These calculated values have been blurred a little, so none is exact

At the approximate HSE06 level, La on Ca's site next to Na on Ca's site in fluorite CaF2 shows a 0/-1 ionization level above the VBM of 8.74 eV.
At the approximate HSE06 level, a complex of As replacing a N atom and an extra, interstitial Li atom in wurtzite GaN shows a position of the +2/+1 level above the VBM of 0 eV.
At the approximate HSE06 level, O vacancy in rock-salt MgO shows a (+2/+1) level measured from the valence band maximum of 2.6 eV.
At the approximate HSE06 level, a F_O substitution beside Cl replacing an O atom in monoclinic ZrO2 (P21/c) shows a +1/0 level relative to the VBM of 5.27 eV.
At the approximate HSE06 level, a nearest-neighbor pair of a vacant oxygen site and fluorine at an oxygen site in quartz (SiO2) (P3221) shows a (0/-1) level measured from the valence band maximum of 4.92 eV.
According to approximate HSE06, one Te atom in place of a host Si atom with a single Se atom replacing Si as its nearest neighbour in silicon has a thermodynamic +2/+1 level above the valence band of 0.57 eV.
At the approximate HSE06 level, one Al atom in place of a host Hf atom adjacent to Ti substituting for Hf in polar orthorhombic HfO2 shows a -2/-3 thermodynamic level (from VBM) of 5.16 eV.
At the approximate HSE06 level, the Ga-on-Ge substitution directly beside one O atom in an interstitial position in α-Ge (remark: at or just beyond a band edge in HSE06) shows a E(+1/-1) − E_VBM of 0.36 eV.
According to approximate HSE06, the Al vacancy and Mg at a site normally held by Al side by side in theta-Al2O3 (remark: the host may rearrange around Mg_Al–v_Al(+1); Mg_Al–v_Al can rearrange into a lower defect) has a E(+1/-1) − E_VBM of 0.85 eV.
According to approximate HSE06, O vacancy in Si2N2O (Cmc21) has a 0/-1 level, VBM-referenced of 5.88 eV.
According to approximate HSE06, an extra O atom between lattice sites with Al substituting for La as its nearest neighbour in hexagonal La2O3 (P-3m1) has a 0/-2 ionization level above the VBM of 2.3 eV.
According to approximate HSE06, the C-on-O substitution as a nearest neighbour of the Si_In substitutional defect in bixbyite In2O3 (remark: C_O–Si_In(+4) has rearranged away from the named sites; C_O–Si_In(+3) has rearranged away from the named sites) has a (+4/+3) level measured from the valence band maximum of 2.3 eV.
At the approximate HSE06 level, titanium in place of one aluminum atom in wurtzite AlN shows a ε(+1/0) above the valence band maximum of 3.28 eV.
According to approximate HSE06, a single Be atom replacing Ga in the first coordination shell of Al occupying one Ga site in β-Ga2O3 has a thermodynamic 0/-1 level above the valence band of 1.04 eV.
According to approximate HSE06, the O vacancy beside substitutional Al on the Zr sublattice in HfZrO4 (Pc) (an ordered alloy) has a transition level for -1/-3 relative to the VBM of 5.32 eV.
At the approximate HSE06 level, the Ca_La-V_O complex in rhombohedral LaAlO3 shows a position of the +2/+1 level above the VBM of -0.47 eV.